Estimates, from a fitted model

Columns: ML-estimated E_g [eV]; ML-estimated volume per atom [Å³]; ML-estimated bulk modulus B [GPa]
BaAl2GeWSe8 = 1.94, 26.2, 32.6
Ag2.09Zn1.06Zr0.057Ge0.893Se4 = 1.65, 24.4, 50
BiK3.27Ti3.73O12 = 2.73, 13.40, 102
Rb4K19Mg7H19Se19C4 = 2.93, 23.5, 19.1
KPb1.6Sn0.4Br5 = 3.12, 31.9, 15.9
Sn3Cl8 = 3.86, 27.5, 19.0
MgC3O0.03Se0.97N3 = 4.43, 17.19, 17.9
BH2I2NBrF3 [P-1] = 2.72, 19.36, 10.3
K2PdSe8 = 1.50, 27.9, 17.7
ZnInGaS4 = 3.22, 22.4, 47.3
Cd0.87Ni0.13S = 2.09, 23.0, 64
HgSc2Se4 = 1.01, 24.9, 69
Dy4Se3S4 = 1.57, 23.7, 66
Ge0.9Si0.1O2 = 5.14, 12.76, 63
La3MoAs5O19 = 3.85, 14.01, 83
Rb2Gd4Cu4Te9 = 1.01, 29.9, 32.6
La4S3NI3 = 3.17, 29.3, 39.9
Eu0.95Sr0.05O [Fm-3m] = 1.15, 17.20, 107
PbTi3S7 [P21/m] = 0.79, 20.2, 51
PTmS = 1.15, 18.89, 101
BaGeSi3O9 = 6.51, 13.09, 125
Sn0.69Co0.31I2 = 2.21, 36.8, 15.8
Na9O3F0.03N0.97 = 2.17, 15.95, 41.5
Eu6Hf0.25Zr4.75S16 = 1.06, 22.5, 72
LiYS2 = 3.60, 20.5, 50.0
Ge0.8Sn0.2O2 = 4.28, 9.99, 228
Li0.5Cu1.5ZnSnS4 = 1.65, 20.2, 63
Cu0.704Ag0.176Ga0.815Ge0.17S2 = 2.21, 19.38, 81
Y4HfMg2O10 = 5.82, 12.81, 148
Na2V4O11 = 1.22, 12.32, 56
K0.87Na0.13AsSe2 [Cc] = 1.87, 29.4, 16.0
Rh2BeS4 = 1.16, 16.14, 120